Estimates, from a fitted model

Columns: ML-estimated bulk modulus K [gigapascals]; ML-estimated melting point [K]; ML-estimated Debye temperature [K]; ML-estimated heat conductivity [W m⁻¹ K⁻¹]; ML-estimated maximum zone-centre phonon frequency [cm⁻¹]
Ba2ZrN3 is 73 1720 280 2.28 735
Cu2Ni is 155 1289 380 184 273
TiPN3 is 164 1698 740 11.1 1085
Fe2.925Ca0.0729Pb0.0081Mg0.069Al1.9Si3O12 is 178 1726 710 4.25 1016
Cd0.9S0.1 is 52 662 160 27.1 179
LuC is 139 2609 390 19.2 700
Cs3V5Se4H8Fe24 (Pmmn, No. 59) is 84 1338 310 4.05 817
cobalt digermanide is 143 1150 400 33.5 274
As5Te8 is 33.5 665 180 1.15 195
KNaGa2As2O9 is 52 1270 380 2.21 979
CaMg(GeO3)2 is 107 1675 520 5.4 878
Ce2Mn4Ge5C is 107 1482 360 2.59 442
LaRh4Sb12 is 96 1358 260 3.12 218
platinum diboride is 274 1660 400 40.7 856
DyCoS3 is 88 1480 330 2.32 362
Ni2Mo3C0.55O0.45 is 314 1840 490 10.6 562
Ca2CdReO6 is 148 1629 420 2.49 750
HRh (P63mc, No. 186) is 214 1230 400 41.7 766
YIr3 is 207 2171 200 10.6 240
Sm1.96Bi0.04Hf2S7 is 84 1818 280 0.94 376
HfTiZrW is 119 1816 200 17.3 261
MgPdAs (Pnma) is 93 1239 250 12.4 276
Ni2Sn is 156 1326 310 29.7 255
ZrMo1.6W0.4 is 207 2471 340 50.0 329